Estimates, from a fitted model

compound | ML-estimated static dielectric constant
Rb<sub>3</sub>SrBiP<sub>4</sub>O<sub>14</sub>: 10.8
InH<sub>10</sub>N<sub>2</sub>Br<sub>5</sub>O: 6.6
Cs<sub>1.9</sub>Rb<sub>0.1</sub>LiLaB<sub>2</sub>O<sub>6</sub>: 10.3
BaCl<sub>2</sub>O<sub>4</sub>: 7.3
Sb<sub>2</sub>S<sub>2.87</sub>Se<sub>0.13</sub>: 77
Sr<sub>2</sub>KCu<sub>0.6</sub>Zn<sub>0.4</sub>O<sub>5.24</sub>: 11.1
AgYb(MoO4)2: 12.6
monoclinic LiNbSiO<sub>5</sub> (space group #14): 16.9
CoAuF<sub>6</sub>: 5.3
CaB<sub>3</sub>SiN<sub>5</sub>: 10.9
CaHf(GeO3)3: 10.2
cubic Mg<sub>0.92</sub>Hg<sub>0.08</sub>Se (space group #225): 18.9
GaO: 7.8
CaTa2B2O9: 19.8
AlIn<sub>3</sub>Sb<sub>2</sub>As<sub>2</sub>: 14.8
La<sub>5</sub>Y<sub>3</sub>O<sub>12</sub>: 18.9
Ni<sub>2</sub>Se<sub>8</sub>Te<sub>3</sub>: 20.8
SrP<sub>6</sub>Se<sub>10</sub>: 11.7
Ca<sub>2</sub>Ir(GeO<sub>4</sub>)<sub>2</sub>: 11.3
Te0.97S0.03: 40.4
RbTi<sub>2</sub>BiO<sub>6</sub>: 94
LiAgMoO4: 8.0
Be<sub>3</sub>TeP<sub>2</sub>Pb<sub>3</sub>O<sub>14</sub>: 15.9
VBTe<sub>2</sub>O<sub>8</sub>: 20.1
Na<sub>3</sub>LuGe<sub>2</sub>O<sub>7</sub>: 8.0
Ba<sub>2</sub>LuNbO<sub>6</sub>: 38.0
Dy2BeO4: 13.0
Hf<sub>0.91</sub>Y<sub>0.09</sub>O<sub>1.943</sub>: 23.4
Ba2SmPPb3S9: 25.6
KInO<sub>2</sub>: 10.4
AgIr0.47Mo0.53O3: 11.0
KNiH<sub>3</sub>: 11.6